Zr5Ta2Al3Pt5Pb5 (C2) | ML-DFT (r2SCAN) | me*: 0.86 mₑ